Estimated by a model fitted to DFT

According to ML-estimated r2SCAN+rVV10, Cmcm SrSn(010) on Pm-3m Cu3Au(111) has a work of separation of 1.5 J/m².